Surrogate-model predictions

Pm-3m SmRh(111) on I4/m Ti5Se4(110) by estimated r2SCAN+rVV10 → W_sep 1.95 J m-2
P63/mmc Ho(0001)/P4/nmm LaOF(101) by estimated r2SCAN+rVV10 (remark: this method failed a lab check: work of separation) → W_sep 1.24 J m-2
Pm-3m YB6(110)/P21/m HfS3(001) by estimated r2SCAN+rVV10 (remark: this method failed a lab check: work of separation) → W_sep 1.1 J m-2
P63/mmc Ti(0001)/P-3m1 CaZn2P2(10-11) by estimated r2SCAN+rVV10 (remark: this method failed a lab check: work of separation) → W_sep 2.29 J m-2
R-3m PtCoO2(0001)/P63/mmc CuS(0001) by estimated r2SCAN+rVV10 → W_sep 3.39 J m-2
P6/mmm TaB2(0001)/R-3c Cr2O3(01-12) by estimated r2SCAN+rVV10 (remark: this method failed a lab check: work of separation) → W_sep 3.28 J m-2
Pa-3 PdAs2(110)/F-43m AlSb(110) by estimated r2SCAN+rVV10 (remark: this method failed a lab check: work of separation) → W_sep 1.32 J m-2
Pmmn Cu3Al(001) on R32 Ni3Se2(10-11) by estimated r2SCAN+rVV10 → W_sep 1.58 J m-2
Pb(111) on BaSO4(100) by estimated r2SCAN+rVV10 (remark: this method failed a lab check: a work of adhesion's change between two substrates) → W_sep 0.37 J m-2
Im-3m Fe(100)/Pm-3m TmAu(111) by estimated r2SCAN+rVV10 → W_sep 2.78 J m-2
Fm-3m Co(100)/Pnnm Bi2O2S(110) by estimated r2SCAN+rVV10 (remark: this method failed a lab check: work of separation) → W_sep 1.31 J m-2
P4/nmm Ba2OTe(001)/I41/amd BaCu2O2(001) by estimated r2SCAN+rVV10 → W_sep 0.7 J m-2
R-3m RbNdS2(10-14)/R3m RbIO3(11-20) by estimated r2SCAN+rVV10 → W_sep 0.5 J m-2
R-3m B13C2(0001)/P4/mmm Sr2Nb5O9(001) by estimated r2SCAN+rVV10 → W_sep 1.55 J m-2
Immm V3B4(001)/I4/m Ta4N5(001) by estimated r2SCAN+rVV10 → W_sep 5.89 J m-2
F-43m HfPdSn(100)/P4/nmm LaCuOS(001) by estimated r2SCAN+rVV10 → W_sep 2.04 J m-2